Learned estimates of DFT results for materials that may not exist (not first-principles results):

Formula, Space group, Functional, Electron-phonon resistivity at 300 K [μΩ-cm]
RuPd, "P4₁32, cubic", ML-GGA-PBEsol, 31
PtAl₃MgSr₂, "P6̄m2, hexagonal", ML-r²SCAN, 28
Ir₈Co₁₅Nd, "P2/m, monoclinic", ML-r²SCAN, 37
Zr₆CS₃, "P2₁/c, monoclinic", ML-r²SCAN, 131